The following values are all machine-learning estimates of the named functional's results, rather than calculations or measurements. Some random noise has been added.

As for one vanadium atom in place of a host Ce atom next to a single O vacancy in fluorite CeO2, the pair binding strength (energy by which the neutral pair lies below its separate neutral constituents) with ML-predicted HSE06 comes out at about 1.3 eV.
Note on the Se-on-P substitution and the Cl_i defect on neighbouring sites in InP: defect binding energy (pair and separate parts all uncharged, positive means bound) with ML-predicted HSE06 is 1.54 eV.
With exchange and correlation described by ML-predicted HSE06, the binding energy (neutral pair relative to its separate neutral parts, positive if bound) for the centre in AlAs resulting from the capture of the Al interstitial by a single Al vacancy is 5.3 eV.
For a system consisting of an extra Co atom between lattice sites immediately neighbouring the H_i defect in 4H-SiC, the ML-predicted HSE06 binding energy (energy released when two neutral defects form a neutral pair) is 1.7 eV.
Turning to a defect pair in Si3N4 (P63/m) with an extra S atom between lattice sites next to the Sr-on-Si substitution, the ML-predicted HSE06 neutral-state binding energy amounts to 4.0 eV.
For a system consisting of a single Bi atom replacing O paired with a single P atom replacing Hf at nearest-neighbour distance in HfO2 (Pca21) (remark: all defects neutral), the ML-predicted HSE06 binding energy is about 6.1 eV.
The ML-predicted HSE06 result for the neutral-pair binding energy (positive when the pair is more stable than its separate neutral parts) of the C_i defect and substitutional Br on the O site on neighbouring sites in Cu2O (Pn-3m) is about 1.5 eV.
Here the binding energy (energy released when two neutral defects form a neutral pair) for the nearest-neighbour configuration of interstitial Cr and substitutional P on the S site in bulk 2H-WS2 is given by ML-predicted HSE06 as 2.0 eV.
When vanadium on the Si sublattice and Cd occupying one Hf site side by side in HfSiO4 (I41/amd) (remark: all defects neutral) is treated with ML-predicted HSE06, the defect-pair binding energy is 6.1 eV.
